{"compound": "RuGa/Ge(001) Schottky junction", "method": "ML-r2SCAN with HSE06 band edges", "remark": "this method failed a lab check", "hole injection barrier [eV]": -0.01}